Surrogate-model predictions

orthorhombic Ta₅B₆(010)/orthorhombic TiSi(001) stack | surrogate r2SCAN+rVV10 | work of separation: 3.87 J/m²